Estimates for ideal, clean interfaces

crystal; functional; remark; W_sep [J m⁻²]
Sb(0001) coating on MnP-type PtSi(210); estimated r2SCAN+rVV10; this method has passed no lab check, and failed one on pairs that react; 0.8
cubic Laves phase PrPt2(100) covered by cubic Ir(110); estimated r2SCAN+rVV10; -; 4.5
orthorhombic BaH2(100) covered by rhombohedral LaCuO3(10-14); estimated r2SCAN+rVV10; this method failed a lab check: work of separation; 1.7
rhombohedral NaHoS2(10-11) covered by tetragonal Bi2O2Se(101); estimated r2SCAN+rVV10; -; 0.7
α-CdP2(100) covered by rhombohedral Bi2GeTe4(0001); estimated r2SCAN+rVV10; -; 0.4
tetragonal CrO2(101) covered by trigonal TiSe2(0001); estimated r2SCAN+rVV10; -; 0.6
rhombohedral RbLuS2(10-14) covered by rhombohedral Sr2NBr(10-14); estimated r2SCAN+rVV10; -; 1.2
P6422 TaSi2(10-10) on I4/mmm Y2BiO2(101); estimated r2SCAN+rVV10; -; 1.6
orthorhombic CaZrO3(010) covered by tetragonal BaSrTi2O6(110) [perovskite (100)]; estimated r2SCAN+rVV10; -; 3
ZrSi2-type HfGe2(010) covered by hexagonal Ru7B3(0001); estimated r2SCAN+rVV10; -; 4.3
cubic Rb2Se(110) covered by orthorhombic SrSnO3(001); estimated r2SCAN+rVV10; -; 0.9
rhombohedral InSe(0001) covered by fcc Ag(110); estimated r2SCAN+rVV10; this method failed a lab check: work of separation; 0.6